Neither calculated nor measured, every value below is a machine-learned model's estimate of what the named method would find. Some random noise has been added.

Checked the estimated hybrid DFT (HSE06) Eb for neutral pair from neutral constituents (positive means attraction) for a rhenium–niobium defect pair (Re_Ge–Nb_i) in Ge and got 1.8 eV.
For Au(111) on Ti-terminated PbTiO₃(100) with an amount of Si equivalent to 1/4 ML between them (remark: this method failed a lab check: a work of adhesion's change between two substrates), the work of separation (relaxed separated slabs minus the joined interface, per unit area, with the impurity on its preferred side) expected from estimated r2SCAN+rVV10 is about 1.4 J m⁻².
The best-site segregation energy (interface minus semiconductor interior) for Mg substituting for Si at an interface site in the amorphous Nb₂O₅/Si(001) stack (remark: an idealized interface; a learned potential made the glass), according to estimated DFT (r2SCAN), is about -2.8 eV.
Estimated DFT (r2SCAN) predicts the interface segregation energy for substitutional Se on the Si site at the interface of Si(111) with an overlayer of La (remark: an idealized interface) to be -1.0 eV.
The segregation energy (negative when the best interface site is more stable than a site inside the semiconductor) obtained with estimated DFT (r2SCAN) for Sn substituting for Si located at the Si(001)/amorphous Lu₀.₈Ti₀.₂O₁.₆ boundary (remark: an idealized interface; a learned potential made the glass) is about 0.0 eV.
If estimated DFT (r2SCAN) is used for a single Ru interstitial placed at the amorphous Y₂Zr₂O₇-on-Si₃Ge(001) interface (remark: an idealized interface; a learned potential made the glass), the resulting segregation energy (best interface site versus semiconductor bulk, negative values favour pile-up) is about -0.4 eV.
The estimated hybrid DFT (HSE06) pairing energy (energy released on pairing) for neutral defects for a substitutional Sc impurity at the Ge site next to a substitutional Sn impurity at the Si site in zinc blende Si₀.₅Ge₀.₅ (F4̄3m, an ordered alloy) is about 0.57 eV.
For the interfacial work of separation (both surfaces relaxed, impurity retained by the one that binds it more strongly) for the Mo(110)/Mo-terminated SrMoO₃(001) boundary decorated with 1/3 ML of C (remark: this method has passed no lab check, and failed one on pairs that react), the estimated r2SCAN+rVV10 value is about 2.52 J m⁻².
Next is Sb on Si's site next to interstitial Zn in diamond cubic Si (Fd-3m), where estimated hybrid DFT (HSE06) puts the association energy (neutral pair from neutral constituents, isolated defects minus complex) at about 0.2 eV.
Estimated DFT (r2SCAN) predicts the bulk-to-interface transfer energy (dopant energy at the best interface site minus that in the semiconductor) for a single C atom replacing Si at the junction of PtIn₂ and Si(111) (remark: an idealized interface) to be -1.07 eV.
The estimated DFT (r2SCAN) data give the work of adhesion (energy per area to part the interface into relaxed surfaces, leaving the impurity where the energy is lower) for the Cu(111)/YB₆(111) junction incorporating a sheet density of 6.9e14 O atoms per cm² (remark: not checked against measurements) as 0.4 J m⁻².
The table lists the estimated hybrid DFT (HSE06) stepwise interstitial binding energy for a vacancy decorated with two Te on adjacent substitutional sites in diamond-cubic Ge with interstitial H attached (remark: all defects neutral) as about 2.08 eV.
Estimated DFT (r2SCAN) puts the segregation energy (negative when the best interface site is more stable than a site inside the semiconductor) for Sn on the Si sublattice at the interface of Cd on Si(110) (remark: an idealized interface) at -0.38 eV.
